Predictions of a model fitted to DFT for real and hypothetical materials (not calculations):

| crystal | space group | functional | c-axis hole mass mh,c [m₀] |
|---|---|---|---|
| Dy2SeSCl2 | Pmmn | ML-r²SCAN+rVV10 | 4 |
| BaNb4Cd2Mo2O15 | Cc | ML-DFT (r2SCAN) | 3 |
| CsCdAsCl6 | P312 | ML-r²SCAN+rVV10 | 22 |
| ScGa(SeO3)3 | P212121 | ML-DFT (r2SCAN) | 9 |